# ML estimates for materials that may not exist

We ran ML-r2SCAN+rVV10 on WP$_{2}$ (010) grown on Pt (100) and found that its contact potential across the interface is -0.77 eV. We ran ML-r2SCAN+rVV10 on I4/mcm Ni2B(110) on Fm-3m TaC(100) and found that its contact potential across the interface is 1.16 eV. We ran ML-r2SCAN+rVV10 on Y$_{3}$Ge$_{4}$ (001) grown on Cu (111), coincidence cell 2 and found that its contact potential across the interface is -1.23 eV. When Sb$_{2}$Te (0001) grown on HfIr$_{3}$ (110) is calculated with ML-r2SCAN+rVV10, the contact potential across the interface is -0.42 eV. When Cmcm ScSi(111) on Pm-3m YPt3(111) is calculated with ML-r2SCAN+rVV10, the contact potential across the interface is -0.30 eV. When Pnma Ru2Si(010) on I4/mmm ZrH2(101) is calculated with ML-r2SCAN+rVV10, the contact potential across the interface is 1.07 eV. We ran ML-r2SCAN+rVV10 on ScSi (111) grown on PdCoO$_{2}$ (01$\bar{1}$2) and found that its contact potential across the interface is -0.87 eV. When Ni$_{2}$Si (001) grown on ZrSi$_{2}$ (021) is calculated with ML-r2SCAN+rVV10, the contact potential across the interface is -0.09 eV. When P6/mmm TaB2(0001) on P63/mmc La(0001) is calculated with ML-r2SCAN+rVV10, the contact potential across the interface is 2.66 eV. When Zr (0001) grown on Ti$_{2}$Se (010) is calculated with ML-r2SCAN+rVV10, the contact potential across the interface is 0.54 eV. We ran ML-r2SCAN+rVV10 on HgIn (01$\bar{1}$2) grown on Nb$_{3}$Tb (100) [Pm$\bar{3}$n] and found that its contact potential across the interface is 0.55 eV. When MnGa (101) grown on V$_{3}$B$_{2}$ (110) is calculated with ML-r2SCAN+rVV10, the contact potential across the interface is -0.45 eV. We ran ML-r2SCAN+rVV10 on NbP (001) grown on YZn (100) and found that its contact potential across the interface is 0.21 eV. When I41/amd Mo2N(001) on P63/mmc Mg(10-11) is calculated with ML-r2SCAN+rVV10, the contact potential across the interface is -0.05 eV. We ran ML-r2SCAN+rVV10 on Sb (01$\bar{1}$5) grown on hexagonal Co (10$\bar{1}$0) and found that its contact potential across the interface is -0.63 eV. We ran ML-r2SCAN+rVV10 on WP$_{2}$ (111) grown on MoP$_{2}$ (111), coincidence cell 2 and found that its contact potential across the interface is -0.04 eV. When TaMoN (001) grown on Be (0001) is calculated with ML-r2SCAN+rVV10, the contact potential across the interface is -2.66 eV. We ran ML-r2SCAN+rVV10 on Pnma IrGe(011) on Fm-3m Co2MnSi(111) and found that its contact potential across the interface is 0.82 eV. When Nb$_{3}$B$_{2}$ (100) grown on TaP (101) is calculated with ML-r2SCAN+rVV10, the contact potential across the interface is -1.01 eV. We ran ML-r2SCAN+rVV10 on I41/amd Mo2N(100) on Pnma Co2Si(001) and found that its contact potential across the interface is -0.77 eV. When Pmmn Cu3Al(100) on P63/mmc Tb(10-10) is calculated with ML-r2SCAN+rVV10, the contact potential across the interface is 1.52 eV. We ran ML-r2SCAN+rVV10 on Sc$_{5}$Si$_{3}$ (0001) grown on Sb (0001) and found that its contact potential across the interface is -1.69 eV. When Ir$_{2}$P (111) grown on MoN (10$\bar{1}$0) is calculated with ML-r2SCAN+rVV10, the contact potential across the interface is 0.69 eV. We ran ML-r2SCAN+rVV10 on Pt$_{2}$Te$_{3}$ (0001) grown on NiAs (10$\bar{1}$0) and found that its contact potential across the interface is -0.39 eV.